Machine-learning estimates, not calculations

We ran ML-HSE06 on Te in interstitial configuration with charge +2 in HfO2 (monoclinic) and found that its energy barrier for diffusion (excluding formation) is 2.63 eV.